However they are worded, all statements below give machine-learned estimates of the named method's results, not calculations or measurements. Some random noise has been added.

According to ML-HSE06, the complex binding energy (sum of the two neutral formation energies minus that of the neutral pair) for the first-neighbour pair formed by one Al atom in place of a host Ge atom and W substituting for Si in SiGe (F-43m) equals -0.4 eV.
Within the ML-HSE06 approximation, the association energy (energy released on pairing, with all species neutral) for La occupying one Sn site in the first coordination shell of one C atom in an interstitial position in rutile SnO2 takes the value 2.0 eV.
What does ML-HSE06 give for the total binding energy (fully separated minus clustered, neutral charge states throughout) of the In2SV cluster in Ge (Fd-3m)? 4.1 eV.
Within the ML-r2SCAN approximation, the dopant segregation energy for In occupying one Si site at the buried interface of TiAl (L10)-covered SiGe(110) (remark: an idealized interface) takes the value -0.9 eV.
Applied to a single B adatom and Re at a site normally held by W on neighbouring sites in monolayer WSe2, ML-HSE06 gives the binding energy (neutral pair relative to its separate neutral parts, positive if bound) as 1.8 eV.
Entry for SiC (P63mc) with interstitial Na sitting right next to H on the C sublattice: ML-HSE06 pair stabilization energy (energy saved by combining two neutral defects into a neutral complex) = about 3.8 eV.
Question: For the H_i defect paired with Ca on the Ge sublattice at nearest-neighbour distance in germanium (remark: all defects neutral), what is the binding energy in ML-HSE06? Answer: 2.11 eV.
The ML-r2SCAN result for the interface segregation energy (lowest-energy interface site minus semiconductor bulk site) of an extra Mn atom between lattice sites at the buried interface of YPb2 (relaxed from COD 1523371)-covered Si(001) (remark: an idealized interface) is -2.4 eV.
The table lists the ML-HSE06 pairing energy (isolated neutral defects minus neutral pair, positive if bound) for a single Ca atom replacing Zn paired with the Zr-on-Zn substitution at nearest-neighbour distance in zinc-blende ZnTe as 0.39 eV.
Within the ML-HSE06 approximation, the defect-defect binding energy for the first-neighbour pair formed by the Li_i defect and a single W atom replacing Ge in SiGe (F-43m) (remark: all defects neutral) takes the value 1.42 eV.
For a system consisting of Ga occupying one Si site in the interfacial region of ErSi/Si(110) (remark: an idealized interface), the ML-r2SCAN interface segregation energy (lowest-energy interface site minus semiconductor bulk site) is -0.69 eV.
With ML-HSE06, the neutral-pair binding energy for the first-neighbour pair formed by Sb on a host lattice site and an extra S atom between lattice sites in silicon is 0.57 eV.
Applied to a complex of a single Pt interstitial and Na occupying one Ti site at nearest-neighbour separation in anatase TiO2, ML-HSE06 gives the complex binding energy (sum of the two neutral formation energies minus that of the neutral pair) as about 4.66 eV.
Going by ML-r2SCAN, the energy of segregation (dopant at the optimal interface site minus dopant in the semiconductor) for an interface between PdCu3 (relaxed from COD 5910109) and Si(111) containing one In atom in place of a host Si atom (remark: an idealized interface) should be -1.6 eV.
Note on the Mg3V cluster in germanium after capturing the Cl interstitial (remark: all defects neutral): interstitial trapping energy with ML-HSE06 is about 4.3 eV.
Note that the ML-r2SCAN+rVV10 interfacial work of separation (both surfaces relaxed, impurity retained by the one that binds it more strongly) for Y(0001) in contact with β-YF3-type YF3(010) across an interface containing 2/3 ML of B (remark: this method failed a lab check: a work of adhesion's change between two substrates) is 0.9 J/m2.
Note that the ML-HSE06 neutral binding energy (referenced to the two isolated neutral defects, positive if pairing is favoured) for the nearest-neighbour configuration of the Pt-on-Ge substitution and substitutional Sn on the Si site in SiGe, ordered as zinc blende (the real alloy is random) is 0.0 eV.
As for a complex of interstitial O and a single C atom replacing O at nearest-neighbour separation in wurtzite BeO, the neutral-pair binding energy (positive when the pair is more stable than its separate neutral parts) with ML-HSE06 comes out at 5.3 eV.
